LiNbMoO₆ (space group No. 146) by ML-r²SCANh => low-frequency dielectric constant 28.1